# Estimates from a network trained on simulations for possibly hypothetical materials

Ba5As2O2 in Pnma, (101) surface; ML-r²SCAN; surface energy σ: 0.49 J m⁻²
(33-1)-oriented Ni2GaTe3 surface in Cc, #9; ML-r2SCAN+rVV10; surface energy σ: 0.55 J m⁻²
(110)-oriented Fe3Ag3Au2 surface in P4/mmm, #123; ML-r²SCAN; surface energy σ: 1.23 J m⁻²
(31-1)-oriented Ti3As surface in C2/c, #15; ML-r²SCAN; surface energy σ: 1.88 J m⁻²
(010)-oriented KNa5AlAs3 surface in P-1, #2; ML-r²SCAN; surface energy σ: 0.34 J m⁻²
(114)-oriented ScHf2Ga3 surface in Imm2, #44; ML-r²SCAN; surface energy σ: 1.62 J m⁻²
SrMg4Sn8 in I4/mmm, (100) surface; ML-r²SCAN; surface energy σ: 0.42 J m⁻²
PbFeSi2O6 in C2/c, (110) surface; ML-r²SCAN; surface energy σ: 0.64 J m⁻²